Estimates for ideal, clean interfaces

{"compound": "cubic ScSb (100) on a D022 NbGa₃ (001) substrate", "method": "ML-predicted r2SCAN+rVV10", "work of separation per unit area [J/m2]": 1.73}
{"compound": "C15 LuIr₂ (111) on an orthorhombic GeS (100) substrate", "method": "ML-predicted r2SCAN+rVV10", "remark": "this method failed a lab check: work of separation", "work of separation per unit area [J/m2]": 2.09}